| compound | symmetry | method | bulk resistivity times mean free path along the axis where the product is largest [×10⁻¹⁶ Ω m²] |
|---|---|---|---|
| AlGaSiYZn | C2/m, no. 12 | ML-r²SCAN | 29.6 |
| Ba$_5$Bi | P2$_1$/m, no. 11 | ML-r²SCAN | 127 |